Estimates for ideal, clean interfaces

monoclinic Ta2Se3(10-1) covered by hexagonal strontium(10-11); ML-predicted r2SCAN+rVV10; interface separation energy 1.27 J/m^2
tetragonal tantalum phosphide (101) covered by trigonal Ti6O(0001); ML-predicted r2SCAN+rVV10; interface separation energy 4.71 J/m^2
CuAu(101)/BaO-terminated cubic perovskite-structured barium zirconate (001) interface; ML-predicted r2SCAN+rVV10 (remark: this method failed a lab check: a work of adhesion's change between two substrates); work of interfacial separation per unit area 0.78 J/m^2
P63/mmc Ti(10-10) on Fm-3m Ag(110); ML-predicted r2SCAN+rVV10; interface separation energy 2.88 J/m^2
rhombohedral barium hexafluorotitanate (01-12) covered by tetragonal niobium phosphide (001); ML-predicted r2SCAN+rVV10 (remark: this method failed a lab check: work of separation); interface separation energy 1.07 J/m^2
D03 LaMg3(110) covered by cubic LaPt2(110); ML-predicted r2SCAN+rVV10; interface separation energy 2.72 J/m^2
rhombohedral RbDyO2(10-14) covered by orthorhombic BaPdS2(110); ML-predicted r2SCAN+rVV10; interface separation energy 0.56 J/m^2
antifluorite sodium telluride (111) covered by cubic lanthanum nitride (100); ML-predicted r2SCAN+rVV10; interface separation energy 0.38 J/m^2
I4/mcm RbN3(100) on P-3m1 PtS2(0001); ML-predicted r2SCAN+rVV10; interface separation energy 0.27 J/m^2
I4/mmm Gd2BiO2(103) on P4/mmm NbIr(101); ML-predicted r2SCAN+rVV10; interface separation energy 2.31 J/m^2
β′-NbRu(101) covered by fcc lead(100); ML-predicted r2SCAN+rVV10; interface separation energy 2.29 J/m^2
cubic gallium phosphide (110) covered by B2 PrMg(100); ML-predicted r2SCAN+rVV10 (remark: this method failed a lab check: work of separation); interface separation energy 2.18 J/m^2
hexagonal magnesium diboride (10-11) covered by orthorhombic Nb5B6(010); ML-predicted r2SCAN+rVV10; interface separation energy 3.59 J/m^2
Pnnm FeP2(101) on Fm-3m BaO(100); ML-predicted r2SCAN+rVV10; interface separation energy 1.09 J/m^2
orthorhombic CaAg(001) covered by tetragonal BaNb7O9(001); ML-predicted r2SCAN+rVV10; interface separation energy 1.55 J/m^2
calcium(001)/rock salt-structured vanadium nitride (001) interface; ML-predicted r2SCAN+rVV10 (remark: this method has passed no lab check, and failed one on pairs that react); work of interfacial separation per unit area 1.47 J/m^2
monoclinic tantalum diantimonide (10-1) covered by β′-NbRu(111); ML-predicted r2SCAN+rVV10; interface separation energy 2.94 J/m^2
B20 PdGa(100) covered by tetragonal titanium trialuminide (101); ML-predicted r2SCAN+rVV10; interface separation energy 2.93 J/m^2
rhombohedral sodium bifluoride (11-20) covered by tetragonal zirconium dihydride (101); ML-predicted r2SCAN+rVV10 (remark: this method failed a lab check: work of separation); interface separation energy 0.6 J/m^2
cubic yttrium hexaboride (110) covered by orthorhombic BaPd(010); ML-predicted r2SCAN+rVV10; interface separation energy 2.09 J/m^2
tetragonal CoPt(001) covered by trigonal titanium ditelluride (0001); ML-predicted r2SCAN+rVV10; interface separation energy 1.48 J/m^2
Pbam PbZrO3(100) on P-43m Cu3TaSe4(110); ML-predicted r2SCAN+rVV10; interface separation energy 0.55 J/m^2
rhombohedral HgIn(11-20) covered by C15 ZrW2(110); ML-predicted r2SCAN+rVV10; interface separation energy 3.22 J/m^2
orthorhombic Ag3Sn(100) covered by L12 ScRh3(100); ML-predicted r2SCAN+rVV10; interface separation energy 3.36 J/m^2